Surrogate-model predictions for real and hypothetical materials (not simulated directly)

We ran ML-r2SCAN with HSE06 band edges on magnesium incorporated on the indium sublattice (MgIn) in ordered In₀.₁₂₅Al₀.₈₇₅N (No. 8) (remark: further charges may be stable) and found that its transition level above valence band (0/-1) is 0.94 eV.
We ran ML-r2SCAN with hybrid band edges on the Hf₀.₉Sc₀.₁O₁.₉₅/ML WS₂ interface (remark: a learned potential made the glass; this method failed a lab check) and found that its electron barrier is 1.96 eV.
When Cu₆Ge₅Bi₁₅Rh₄ (No. 63) is calculated with ML-r2SCAN+rVV10, the energy of formation is -0.01 eV per atom.
When AlC₃N₅ (No. 19) is calculated with ML-r2SCAN, the electronic permittivity is 3.18.
When PbNa₂GeCl₆ (No. 146) is calculated with ML-r2SCAN+rVV10, the mean electron mass is 1.43 electron masses.
When nitrogen incorporated on the oxygen sublattice (NO) in Ag₃In₂As₃O₁₂ (No. 230) is calculated with an ML model of the study of a defect (r2SCAN, against HSE06's band edges, with one trapped carrier's self-interaction removed) (remark: further charges may be stable), the defect's formation energy in mid-gap, under the growth that favours it is 4.10 eV.
We ran an ML model of the study of adsorption in HSE06+D4 (starting from r2SCAN's structures) on the C₉H₁₀N₄S₂(100) surface (No. 2) and found that its adsorption energy of H by HSE06+D4 is 0.55 eV.
We ran ML-r2SCAN+rVV10 on bilayer MnGeTe₃ (remark: this method failed a lab check) and found that its work of separation is 0.325 J/m².
When the SnCr₃S₈(0001) surface (No. 166) is calculated with ML-r2SCAN, the surface energy is 0.11 J/m².
We ran ML-HSE06 on EuFeCl6 (P-31m) and found that its estimated band gap is 1.83 eV.
We ran ML-r2SCAN+rVV10 on monolayer SnSe2 on TiN(100) and found that its unrelaxed work of separation is 1.16 J/m².
When amorphous P8Ag65Te27 is calculated with ML-r2SCAN+rVV10 (remark: a learned potential made the glass), the Young's modulus is 41.0 GPa.
We ran ML-r2SCAN+rVV10 on Be₃BaSe₄ (No. 31) and found that its hole mass is 0.74 m_e.
We ran ML-r2SCAN+rVV10 on amorphous Si74Ni26 oxynitride with 71% N (remark: a learned potential made the glass) and found that its density is 3.36 g/cm³.
We ran ML-r2SCAN+rVV10 on NbTlK₃O₃F₃ (No. 161) and found that its bulk modulus is 41.5 GPa.
We ran ML-HSE06 on the ZnC₂N₃(010) surface (No. 63) (from the bulk band edges) and found that its ionization potential is 7.07 eV.
We ran ML-r2SCAN on the CaSiAs₂(001) surface (No. 92) (from the bulk band edges) and found that its ionization potential is 5.14 eV.
When the Ti₃LiCN₃(110) surface (No. 221) is calculated with ML-r2SCAN, the work function is 3.63 eV.
We ran ML-r2SCAN on Ca11Y2Be2O16 (Cm) and found that its mean lattice thermal conductivity with one isotope of each element at 300 K by the Boltzmann equation in r2SCAN is 3.05 W/(m K).
When amorphous Sn59In23Mo18 oxide is calculated with ML-r2SCAN (remark: a learned potential made the glass), the static dielectric constant is 15.2.
When the MoAgN(0001) surface (No. 166) is calculated with ML-RPBE, the adsorption energy of CO by RPBE is -0.12 eV.
We ran ML-HSE06 on BeSnTe₂ (No. 15) and found that its estimated band gap is 0.69 eV.
When ZnCu₂Pd (No. 119) is calculated with ML-r2SCAN, the energy of formation is -0.25 eV per atom.
We ran ML-r2SCAN on non-crystalline zirconium-titanium-nitrogen (84 at.% Zr, 7 at.% Ti and 9 at.% N) (remark: a learned potential made the glass; the modulus is about 15% above a fully relaxed glass's) and found that its Young's modulus is 79 GPa.